Surrogate-model predictions

m-HfO2, P atom occupying a Hf site paired with a N atom at an interstitial site by ML-HSE06 → complex binding energy, P_Hf(+1) + N_i(+1) → P_Hf–N_i(+2) 1.25 eV
zinc-blende InP, nearest-neighbour configuration of Ga substituting for P and Ga substituting for In by surrogate HSE06 → binding energy (positive if they attract) (Ga_In(0) + Ga_P(-2) → Ga_In–Ga_P(-2)) 0.14 eV
wurtzite GaN in P63mc, O in place of one N atom next to W on the Ga site by ML-HSE06 → energy released by the reaction O_N(+1) + W_Ga(+1) → O_N–W_Ga(+2) -0.44 eV
cuprite Cu2O, complex of a vacant Cu site and N occupying one O site at nearest-neighbour separation by ML-estimated HSE06 → binding energy (positive if they attract) (N_O(0) + v_Cu(0) → N_O–v_Cu(0)) 1 eV
diamond cubic Si in Fd-3m, Cl_i-H_i pair by estimated HSE06 → binding energy evaluated at the valence band's top 0.13 eV
ZnTe in F-43m, nearest-neighbor pair of W at a Zn site and a S_Te substitution by surrogate HSE06 → defect-pair binding energy for S_Te(0) + W_Zn(+2) → S_Te–W_Zn(+2) 0.24 eV
wurtzite AlN in P63mc, Cl on the N site paired with a K_i interstitial by surrogate HSE06 → complex binding energy, Cl_N(0) + K_i(+1) + e⁻ → Cl_N–K_i(0) 0.94 eV
Si2N2O in Cmc21, complex of one Co atom in an interstitial position and substitutional Al on the Si site at nearest-neighbour separation by ML-HSE06 → binding energy with pair and constituents neutral 5.14 eV
zinc-blende BN, Mg on B's site next to a vacancy of N by ML-estimated HSE06 → reaction energy gain for Mg_B(-1) + v_N(+1) → Mg_B–v_N(0) 3.03 eV
theta-Al2O3, interstitial Al and a single F atom replacing O side by side by estimated HSE06 → pair binding energy (F_O(+1) + Al_i(+1) → F_O–Al_i(+2)) 0.66 eV
hafnon, HfSiO4, 1NN complex of N on the O sublattice with one Ga atom in place of a host Si atom by ML-estimated HSE06 → binding energy for all-neutral constituents 1.63 eV
quartz-type GeO2, nearest-neighbour pair of Mg occupying one Ge site and one P atom in place of a host Ge atom by estimated HSE06 → binding energy (attraction positive) for Mg_Ge(+1) + P_Ge(+1) → Mg_Ge–P_Ge(+2) 0.52 eV
tetragonal SrTiO3 in I4/mcm, Y on Sr's site next to interstitial Be by surrogate HSE06 → neutral complex dissociation energy -0.06 eV
monoclinic ZrO2, C on the Zr site next to an extra, interstitial F atom by estimated HSE06 → complex binding energy for total charge +2 1.05 eV
hexagonal La2O3 in P-3m1, Fe_i-Mn_i pair by surrogate HSE06 → fixed-charge binding energy (q = 0) 0.49 eV
α-SnO in P4/nmm, silicon at a tin site beside substitutional sulfur on the oxygen sublattice by ML-HSE06 → binding energy of the pair in charge state 0 0.14 eV
α-quartz SiO2, Se_O-F_i complex by estimated HSE06 → charge-neutral pair binding energy 1.9 eV
cubic GaAs, Li on Ga's site next to interstitial Ni by ML-predicted HSE06 → binding energy (positive if they attract) (Li_Ga(-2) + Ni_i(0) → Li_Ga–Ni_i(-2)) 0.44 eV
CaF2 in Fm-3m, nearest-neighbor pair of a H_i interstitial and a chromium atom at an interstitial site by estimated HSE06 → binding energy (positive if they attract) (Cr_i(+2) + H_i(+1) → Cr_i–H_i(+3)) -0.7 eV
β-Si3N4, In substituting for Si immediately neighbouring the Zn-on-Si substitution by ML-HSE06 → binding energy with the Fermi level at the conduction band's bottom -1.25 eV
anatase TiO2, vacancy of O next to interstitial Cl by estimated HSE06 → binding energy, neutral complex from neutral partners 1.31 eV
HfZrO4 in Pc, Y in place of one Hf atom beside Ca substituting for Zr, an ordered alloy by surrogate HSE06 → binding energy at E_F = the conduction band's bottom -0.28 eV
4H-SiC in P63mc, In_C-C_i pair by estimated HSE06 → binding energy (positive if they attract) (In_C(0) + C_i(+1) → In_C–C_i(+1)) 2.18 eV
zircon-type ZrSiO4, nearest-neighbour pair of a single Ca atom replacing Si and a vacant O site by ML-predicted HSE06 → stabilization energy of the pair in Ca_Si(-2) + v_O(+2) → Ca_Si–v_O(0) 3.61 eV